Machine-learning estimates, not calculations

α-Al2O3 (space group R-3c), complex of K occupying one Al site and one Sn atom in place of a host Al atom at nearest-neighbour separation
functional: ML-predicted HSE06
remark: shallow levels aren't counted
ε(+2/+1) above the valence band maximum: 0.37 eV

4H-SiC (space group P63mc), Ge on C's site next to interstitial Ni
functional: estimated HSE06
binding energy for E_F pinned at the valence band's top: 0.32 eV

hexagonal GaN, K interstitial beside an extra, interstitial C atom
functional: ML-predicted HSE06
binding energy at E_F = the conduction band's bottom: 1.15 eV

polar orthorhombic HfO2, nearest-neighbor pair of a Na_i interstitial and molybdenum on the hafnium site
functional: estimated HSE06
binding energy (positive if they attract) (Mo_Hf(0) + Na_i(+1) → Mo_Hf–Na_i(+1)): 0.16 eV